formula, space group, case, functional, remark, result
RbLiThSe3, #63, -, ML-r2SCAN+rVV10, -, ΔEf -1.81 eV per atom
Rb2In2CuSb, #156, -, ML-r2SCAN+rVV10, -, ΔEf -0.26 eV per atom
two-layer HgSb2F12 slab, -, -, ML-r2SCAN+rVV10, this method failed a lab check, work of adhesion (Wad) 0.318 J/m2
Tb2Ti2O5S2, I4/mmm, "F on S's site, in the growth that favours it most", ML-r2SCAN with HSE06 band edges, further charges may be stable, defect formation energy at mid-gap -0.48 eV
Li4TcH6, #15, -, ML-DFT (r2SCAN), -, electron effective mass 3.1 mₑ
ZrBi on a CdZnTe2 (110) substrate, -, -, ML-DFT (r2SCAN), -, interfacial energy σ 0.30 J/m2
divanadium carbide on a β-Ga2O3 (100) substrate, -, -, ML-DFT (r2SCAN), -, interfacial energy σ 0.39 J/m2
amorphous Hf0.61Lu0.39O0.83N0.65, -, -, ML-DFT (r2SCAN), a learned potential made the glass, static dielectric constant 21.5
amorphous Ta72Ca14Ge14 oxide, -, -, ML-r2SCAN+rVV10, a learned potential made the glass, formation energy per atom (E_form) -2.92 eV per atom
film of largely disordered Zn3Ca on a-SiO2, -, -, ML-DFT (r2SCAN), a learned potential made the glass, work of separation W_sep without relaxation 2.05 J/m2
Cu3Au (111) on an yttrium orthosilicate (001) (X2 oxyorthosilicate type) substrate, -, -, ML-r2SCAN+rVV10 with HSE06 band edges, -, Ec − EF at the interface 3.54 eV
Mg16NiTi15O48, #146, -, ML-DFT (r2SCAN), -, rigidity modulus 96 GPa
Y2OS2, #62, at 300 kelvin, ML-DFT (r2SCAN), -, lattice thermal conductivity κ_pure of isotopically pure material 4.2 W/mK
FrKO2, #15, -, ML-r2SCAN+rVV10, -, effective hole mass 4.7 mₑ
amorphous CaO/Y2O3-doped SiO2 (8.5 mol% CaO and 6.4 mol% Y2O3), -, -, ML-r2SCAN with HSE06's shift, a learned potential made the glass; this method failed a lab check, estimated Tauc band gap 6.72 eV
SrBi2O4, #122, -, ML-hybrid DFT (HSE06), -, estimated bandgap 3.60 eV
two-layer GeP2S6 slab, -, -, ML-r2SCAN+rVV10, this method failed a lab check, work of adhesion (Wad) 0.259 J/m2
CdSb2F12, #2, "(001) facet, from the bulk band edges", ML-r2SCAN+rVV10, -, E_vac − E_VBM 11.10 eV
MgCd2Se3, #9, "Cd(Se), defect formation energy minimized over growth conditions", ML-r2SCAN with HSE06 band edges, further charges may be stable, defect formation energy at mid-gap 1.77 eV
amorphous Ge56Se23S12Ga9, -, -, ML-r2SCAN+rVV10, a learned potential made the glass, formation energy per atom (E_form) -0.10 eV per atom
dihafnium silicide on an indium phosphide (001) substrate, -, -, ML-DFT (r2SCAN), -, interfacial energy σ 0.16 J/m2
Mn4SnO8, #12, -, ML-r2SCAN+U, -, effective hole mass 2.69 mₑ
monoclinic Li2Mn(SO4)2, -, (11-1) facet, ML-DFT (r2SCAN), -, E_vac − E_VBM 6.24 eV
C33P24N4, P1, -, ML-r2SCAN+rVV10, -, effective hole mass 1.87 mₑ